A fitted model's guesses for materials that may not exist (not first-principles results):

| compound | symmetry | system | method | result |
|---|---|---|---|---|
| Pt8Ru5O4 | Immm | (010) facet | an ML model of the study of adsorption in HSE06 (starting from r²SCAN+rVV10's structures) | hybrid-DFT (HSE06) adsorption energy for *O 1.94 eV |
| CaCu3 | Pnma | (101) surface | ML-r2SCAN | DFT-r2SCAN adsorption energy of atomic fluorine -2.59 eV |
| AgBiP2Te6 | R-3 | (0001) surface | an ML model of the study of adsorption in HSE06+D4 (starting from r²SCAN+rVV10's structures) | ΔE_ads of H (HSE06-D4) 0.88 eV |
| SmCoAg3Ge4 | I4mm | (116) facet | ML-RPBE | RPBE ΔE_ads(*N) 0.44 eV |
| tantalum disilicide | Cmcm | (131) facet | ML-RPBE | DFT-RPBE OOH adsorption energy 2.24 eV |
| CsDy4SnO2Te2 | P4/mmm | (001) facet | ML-RPBE | DFT-RPBE H2O adsorption energy -0.45 eV |
| Al4GaBSb5P | Pc | (010) facet | an ML model of the study of adsorption in HSE06 (starting from r²SCAN's structures) | hybrid-DFT (HSE06) adsorption energy for *H 0.10 eV |
| MgPdBi2 | Amm2 | (011) facet | ML-r2SCAN | r²SCAN adsorption energy of OOH 2.70 eV |